Properties predicted by machine learning for real and hypothetical materials (not simulated directly).

compound, method, remark, result
"Al₀.₉₃₇₅Ga₀.₀₆₂₅As₀.₂₅P₀.₇₅/Ga₀.₃₁₂₅Al₀.₆₈₇₅P heterojunction, coherently strained to (001)-oriented In₀.₁₂₅Al₀.₀₆₂₅Ga₀.₈₁₂₅As", ML-HSE06 + spin-orbit coupling, this method failed a lab check, electron barrier from Al₀.₉₃₇₅Ga₀.₀₆₂₅As₀.₂₅P₀.₇₅ into Al₀.₆₈₇₅Ga₀.₃₁₂₅P 0.01 eV
"Al₀.₉₃₇₅In₀.₀₆₂₅As/Ga₀.₈₇₅Al₀.₁₂₅As heterojunction, coherently strained to (001)-oriented In₀.₁₂₅Ga₀.₈₇₅As", ML-HSE06 + spin-orbit coupling, this method failed a lab check, electron barrier from In₀.₀₆₂₅Al₀.₉₃₇₅As into Al₀.₁₂₅Ga₀.₈₇₅As -0.15 eV
"Mg₀.₈₁₂₅Hg₀.₁₈₇₅Te/Cd₀.₆₂₅Hg₀.₃₇₅Te heterojunction, coherently strained to (001)-oriented CdTe", ML-HSE06 + spin-orbit coupling, this method failed a lab check, electron barrier from Hg₀.₁₈₇₅Mg₀.₈₁₂₅Te into Hg₀.₃₇₅Cd₀.₆₂₅Te -0.89 eV
"Cd₀.₇₅Mg₀.₂₅S₀.₈₇₅Se₀.₁₂₅/Mg₀.₅Cd₀.₅S heterojunction, coherently strained to (001)-oriented InP", ML-HSE06 + spin-orbit coupling, this method failed a lab check, electron barrier from Cd₀.₇₅Mg₀.₂₅S₀.₈₇₅Se₀.₁₂₅ into Cd₀.₅Mg₀.₅S 0.34 eV
"Ga₀.₈₁₂₅Al₀.₁₈₇₅Sb/AlSb₀.₅₆₂₅As₀.₄₃₇₅ heterojunction, coherently strained to (001)-oriented InP", ML-HSE06 + spin-orbit coupling, this method failed a lab check, electron barrier from Al₀.₁₈₇₅Ga₀.₈₁₂₅Sb into AlAs₀.₄₃₇₅Sb₀.₅₆₂₅ -0.07 eV
"GaP₀.₅As₀.₅/GaAs₀.₁₈₇₅P₀.₅Sb₀.₃₁₂₅ heterojunction, coherently strained to (001)-oriented InP", ML-HSE06 + spin-orbit coupling, this method failed a lab check, electron barrier from GaAs₀.₅P₀.₅ into GaAs₀.₁₈₇₅P₀.₅Sb₀.₃₁₂₅ 0.12 eV
"GaSb/In₀.₁₈₇₅Al₀.₄₃₇₅Ga₀.₃₇₅Sb heterojunction, coherently strained to (110)-oriented InAs", ML-HSE06 + spin-orbit coupling, this method failed a lab check, electron barrier from GaSb into In₀.₁₈₇₅Al₀.₄₃₇₅Ga₀.₃₇₅Sb 0.24 eV
"Ga₀.₅In₀.₅Sb/Ga₀.₃₇₅Al₀.₆₂₅Sb heterojunction, coherently strained to (001)-oriented GaSb", ML-HSE06 + spin-orbit coupling, this method failed a lab check, electron barrier from In₀.₅Ga₀.₅Sb into Al₀.₆₂₅Ga₀.₃₇₅Sb 0.56 eV
"Zn₀.₇₅Cd₀.₂₅S₀.₇₅Te₀.₂₅/AlSb₀.₄₃₇₅P₀.₅₆₂₅ heterojunction, coherently strained to (001)-oriented InSb", ML-HSE06 + spin-orbit coupling, this method failed a lab check, electron barrier from Zn₀.₇₅Cd₀.₂₅S₀.₇₅Te₀.₂₅ into AlP₀.₅₆₂₅Sb₀.₄₃₇₅ 0.25 eV
In0.5625Ga0.4375Sb/InSb on InSb(110), ML-HSE06 + spin-orbit coupling, this method failed a lab check, electron barrier from In₀.₅₆₂₅Ga₀.₄₃₇₅Sb into InSb 0.22 eV
"In₀.₄₃₇₅Al₀.₅₆₂₅As₀.₄₃₇₅P₀.₅₆₂₅/In₀.₀₆₂₅Al₀.₈₇₅Ga₀.₀₆₂₅As heterojunction, coherently strained to (001)-oriented GaAs", ML-HSE06 + spin-orbit coupling, this method failed a lab check, electron barrier from In₀.₄₃₇₅Al₀.₅₆₂₅As₀.₄₃₇₅P₀.₅₆₂₅ into In₀.₀₆₂₅Al₀.₈₇₅Ga₀.₀₆₂₅As -0.01 eV
"In₀.₆₂₅Al₀.₂₅Ga₀.₁₂₅As/Al₀.₅₆₂₅In₀.₄₃₇₅As heterojunction, coherently strained to (001)-oriented InP", ML-HSE06 + spin-orbit coupling, this method failed a lab check, electron barrier from In₀.₆₂₅Al₀.₂₅Ga₀.₁₂₅As into In₀.₄₃₇₅Al₀.₅₆₂₅As 0.41 eV